Q: What does ML-r²SCAN+rVV10 with HSE06 band edges give for monolayer WSi2N4 on Sn(100) (remark: this method failed a lab check)?
A: The electron barrier is 1.1 eV.

Q: What does ML-r²SCAN+rVV10 with HSE06 band edges give for the TaS$_{2}$/monolayer SnS$_{2}$ junction (remark: this method failed a lab check)?
A: The electron barrier is 1.1 eV.

Task: estimate the ML-r²SCAN+rVV10 with HSE06 band edges result for monolayer SnO on Pt(111) (remark: this method failed a lab check).
Answer: electron barrier 1.8 eV

Task: estimate the ML-r²SCAN+rVV10 with HSE06 band edges result for monolayer PtSe2 on NiAl(110) (remark: this method failed a lab check).
Answer: electron barrier 1.0 eV

Task: estimate the ML-r²SCAN+rVV10 with HSE06 band edges result for the Pt$_{3}$Sn (111)/monolayer PbI$_{2}$ junction (remark: this method failed a lab check).
Answer: electron barrier 0.6 eV

Q: What does ML-r²SCAN+rVV10 with HSE06 band edges give for monolayer PbI2 on Nb2CS2 (remark: this method failed a lab check)?
A: The electron barrier is 1.6 eV.

Task: estimate the ML-r²SCAN+rVV10 with HSE06 band edges result for the 1T-TaSe$_{2}$/monolayer GeS junction (remark: this method failed a lab check).
Answer: electron barrier 1.8 eV

Task: estimate the ML-r²SCAN+rVV10 with HSE06 band edges result for monolayer BiOCl on 1T-TaSe2 (remark: this method failed a lab check).
Answer: electron barrier 0.4 eV

Task: estimate the ML-r²SCAN+rVV10 with HSE06 band edges result for monolayer SnS2 on Pd(111) (remark: this method failed a lab check).
Answer: electron barrier 0.4 eV

Task: estimate the ML-r²SCAN+rVV10 with HSE06 band edges result for the Mo (110)/monolayer Bi$_{2}$Te$_{3}$ junction (remark: this method failed a lab check).
Answer: electron barrier -0.7 eV

Task: estimate the ML-r²SCAN+rVV10 with HSE06 band edges result for the Mo (111)/monolayer Bi$_{2}$Te$_{3}$ junction (remark: this method failed a lab check).
Answer: electron barrier -0.7 eV

Task: estimate the ML-r²SCAN+rVV10 with HSE06 band edges result for the Cu (100)/monolayer ZrSe$_{2}$ junction (remark: this method failed a lab check).
Answer: electron barrier 0.2 eV

Task: estimate the ML-r²SCAN+rVV10 with HSE06 band edges result for the TiSe$_{2}$/monolayer GeS junction (remark: this method failed a lab check).
Answer: electron barrier 2.1 eV

Task: estimate the ML-r²SCAN+rVV10 with HSE06 band edges result for monolayer ZrNCl on Rh(111) (remark: this method failed a lab check).
Answer: electron barrier 0.3 eV

Q: What does ML-r²SCAN+rVV10 with HSE06 band edges give for the Ni (100)/monolayer PdS$_{2}$ junction (remark: this method failed a lab check)?
A: The electron barrier is 0.8 eV.

Q: What does ML-r²SCAN+rVV10 with HSE06 band edges give for the PtTe/monolayer SnO junction (remark: this method failed a lab check)?
A: The electron barrier is 2.4 eV.

Task: estimate the ML-r²SCAN+rVV10 with HSE06 band edges result for the Ni (111)/monolayer WSi$_{2}$N$_{4}$ junction (remark: this method failed a lab check).
Answer: electron barrier 0.8 eV

Task: estimate the ML-r²SCAN+rVV10 with HSE06 band edges result for monolayer MoSSe (S side down) on Ir(100) (remark: this method failed a lab check).
Answer: electron barrier 0.8 eV

Q: What does ML-r²SCAN+rVV10 with HSE06 band edges give for the As (01-12)/monolayer PdSe$_{2}$ junction (remark: this method failed a lab check)?
A: The electron barrier is 0.9 eV.

Q: What does ML-r²SCAN+rVV10 with HSE06 band edges give for the Rh (110)/monolayer Bi$_{2}$Te$_{3}$ junction (remark: this method failed a lab check)?
A: The electron barrier is -0.5 eV.

Q: What does ML-r²SCAN+rVV10 with HSE06 band edges give for the Nb (100)/monolayer MoSe$_{2}$ junction (remark: this method failed a lab check)?
A: The electron barrier is 0.8 eV.

Task: estimate the ML-r²SCAN+rVV10 with HSE06 band edges result for the Ru (11-20)/monolayer PtS$_{2}$ junction (remark: this method failed a lab check).
Answer: electron barrier 1.8 eV

Task: estimate the ML-r²SCAN+rVV10 with HSE06 band edges result for the In (101)/monolayer PtSe$_{2}$ junction (remark: this method failed a lab check).
Answer: electron barrier 0.6 eV

Q: What does ML-r²SCAN+rVV10 with HSE06 band edges give for the 1T-TaS$_{2}$/monolayer MoTe$_{2}$ junction (remark: this method failed a lab check)?
A: The electron barrier is 1.2 eV.

Q: What does ML-r²SCAN+rVV10 with HSE06 band edges give for the PdBi$_{2}$/monolayer GaSe junction (remark: this method failed a lab check)?
A: The electron barrier is 0.5 eV.

Task: estimate the ML-r²SCAN+rVV10 with HSE06 band edges result for the NiSi$_{2}$ (111)/monolayer WSe$_{2}$ junction (remark: this method failed a lab check).
Answer: electron barrier 0.9 eV

Q: What does ML-r²SCAN+rVV10 with HSE06 band edges give for the TaN (110)/monolayer Sb$_{2}$Te$_{3}$ junction (remark: this method failed a lab check)?
A: The electron barrier is -0.2 eV.

Q: What does ML-r²SCAN+rVV10 with HSE06 band edges give for the Ir (111)/monolayer phosphorene junction (remark: this method failed a lab check)?
A: The electron barrier is 0.4 eV.

Q: What does ML-r²SCAN+rVV10 with HSE06 band edges give for the AuIn$_{2}$ (111)/monolayer PtS$_{2}$ junction (remark: this method failed a lab check)?
A: The electron barrier is 0.8 eV.

Q: What does ML-r²SCAN+rVV10 with HSE06 band edges give for the NiSi$_{2}$ (111)/monolayer MoTe$_{2}$ junction (remark: this method failed a lab check)?
A: The electron barrier is 0.6 eV.

Task: estimate the ML-r²SCAN+rVV10 with HSE06 band edges result for the Cu (111)/monolayer phosphorene junction (remark: this method failed a lab check).
Answer: electron barrier 0.5 eV

Task: estimate the ML-r²SCAN+rVV10 with HSE06 band edges result for the Sb (0001)/monolayer ZrSe$_{2}$ junction (remark: this method failed a lab check).
Answer: electron barrier 0.2 eV